Surrogate-model predictions

SnO2(101) with a BaBr2(001) overlayer was studied in ML-r2SCAN+rVV10, where its work of separation equals 0.76 J m-2.